Estimates for ideal, clean interfaces

Calculations on orthorhombic Sr2GeSe4(010)/orthorhombic Sr3GeO(100) with surrogate r2SCAN+rVV10 yield a work of separation per unit area of 1.5 J m-2.
Calculations on tetragonal TaRu(101)/tetragonal ZrSiO4(100) with surrogate r2SCAN+rVV10 (remark: this method failed a lab check: work of separation) yield a work of separation per unit area of 1.4 J m-2.